Estimated by a model fitted to DFT

ML-r2SCAN+rVV10 gives a film of P-31c Ti3O(0001) on Pm-3m AuZn(100) a work of separation of 3.8 J m-2.
ML-r2SCAN+rVV10 gives a film of P6_3/mmc Hf(10-10) on I4_1/amd ZrSiO4(110) (remark: this method failed a lab check: work of separation) a work of separation of 2 J m-2.
ML-r2SCAN+rVV10 gives CoAl(110) bonded to Sc-terminated ScB2(11−21) (aluminium diboride type) (remark: this method has passed no lab check, and failed one on pairs that react) a work of separation of 2.3 J m-2.
ML-r2SCAN+rVV10 gives a film of Pnma Ru4Si3(001) on Fm-3m NaCl(100) (remark: this method failed a lab check: work of separation) a work of separation of 0.6 J m-2.
ML-r2SCAN+rVV10 predicts that a film of Fm-3m LaSe(100) on Pm-3m TiRu(110) has a work of separation of 2.3 J m-2.
ML-r2SCAN+rVV10 predicts that P63/mmc Tl(10-11) on P63mc GaN(10-10) (remark: this method failed a lab check: work of separation) has a work of separation of 1 J m-2.
ML-r2SCAN+rVV10 predicts that a film of Pm-3m Pd3Sn(100) on P-3m1 La2O3(0001) (remark: this method failed a lab check: work of separation) has a work of separation of 1.1 J m-2.
ML-r2SCAN+rVV10 gives Pmc21 ScAlN2(110) [wurtzite (10-10)] on Immm Li2PdO2(011) a work of separation of 2 J m-2.
ML-r2SCAN+rVV10 predicts that Au(001) bonded to TiC(001) (rock salt type) (remark: this method has passed no lab check, and failed one on pairs that react) has a work of separation of 1.9 J m-2.
ML-r2SCAN+rVV10 gives a film of Fm-3m Pt(110) on Pm-3m SrHg(110) a work of separation of 3.6 J m-2.
ML-r2SCAN+rVV10 gives a film of P6_422 TaSi2(10-10) on P6_3/mmc Os(10-11) a work of separation of 5.2 J m-2.
ML-r2SCAN+rVV10 gives P-6m2 WN(10-10) on R-3m KSmS2(10-14) (remark: this method failed a lab check: work of separation) a work of separation of 0.6 J m-2.
ML-r2SCAN+rVV10 predicts that P63/mmc Zr(10-10) on I4/mmm TiH2(101) has a work of separation of 3 J m-2.
ML-r2SCAN+rVV10 gives a film of P6_3/mmc Nb4AlC3(0001) on Fm-3m NdSe(100) a work of separation of 2 J m-2.
ML-r2SCAN+rVV10 predicts that Pm-3n Nb3Au(111) on P63mc Ru7B3(0001) has a work of separation of 5.6 J m-2.
ML-r2SCAN+rVV10 predicts that P-421c Pd4Se(100) on I-42d MgSiAs2(100) (remark: this method failed a lab check: work of separation) has a work of separation of 2.9 J m-2.
ML-r2SCAN+rVV10 predicts that a film of R-3m CuGaO2(11-20) on P-3m1 MgAl2C2(0001) has a work of separation of 1.8 J m-2.
ML-r2SCAN+rVV10 predicts that a film of Fm-3m PtSn2(111) on R-3m RbLuS2(10-14) (remark: this method failed a lab check: work of separation) has a work of separation of 0.5 J m-2.
ML-r2SCAN+rVV10 predicts that a film of P6_3/mmc Ru(10-10) on Pnma Cr3C2(001) has a work of separation of 5.8 J m-2.
ML-r2SCAN+rVV10 predicts that a film of I4/mmm TiAl3(101) on P-3m1 BaMg2Bi2(10-11) (remark: this method failed a lab check: work of separation) has a work of separation of 1.3 J m-2.
ML-r2SCAN+rVV10 predicts that a film of Pbcn FeAl3Si2(110) on Fm-3m Ni(111) has a work of separation of 4.1 J m-2.
ML-r2SCAN+rVV10 gives Zr(0001) bonded to YB2(10−11) (aluminium diboride type) (remark: this method has passed no lab check, and failed one on pairs that react) a work of separation of 3.2 J m-2.
ML-r2SCAN+rVV10 gives Pnma Ni2Si(001) on R-3m CdCl2(0001) (remark: this method failed a lab check: work of separation) a work of separation of 0.4 J m-2.
ML-r2SCAN+rVV10 gives Pm-3m VTc(110) on Pnma TiSi(110) a work of separation of 4.3 J m-2.
ML-r2SCAN+rVV10 predicts that Pm-3m TiRe(100) on Fd-3m Gd2Ti2O7(100) (remark: this method failed a lab check: work of separation) has a work of separation of 2 J m-2.
ML-r2SCAN+rVV10 predicts that a film of Immm Nb3B4(001) on Pm-3m ThTe(110) has a work of separation of 2.8 J m-2.
ML-r2SCAN+rVV10 gives a film of P6_3/mcm Zr5Si3(10-10) on R-3m KSmS2(10-14) (remark: this method failed a lab check: work of separation) a work of separation of 1.5 J m-2.
ML-r2SCAN+rVV10 gives a film of Im-3m Cr(100) on Pnma Ni2Ge(001) a work of separation of 4.1 J m-2.
ML-r2SCAN+rVV10 predicts that a film of Fm-3m NdSe(100) on I4_1/amd CaCrO4(101) (remark: this method failed a lab check: work of separation) has a work of separation of 1.8 J m-2.
ML-r2SCAN+rVV10 gives I-42d AgGaTe2(101) on C2/m CuNbO3(110) a work of separation of 0.5 J m-2.
ML-r2SCAN+rVV10 predicts that Ca(001) bonded to TiC(110) (rock salt type) (remark: this method has passed no lab check, and failed one on pairs that react) has a work of separation of 2.8 J m-2.
ML-r2SCAN+rVV10 predicts that K(110) bonded to WB(110) (α-MoB type) (remark: this method has passed no lab check, and failed one on pairs that react) has a work of separation of 1.2 J m-2.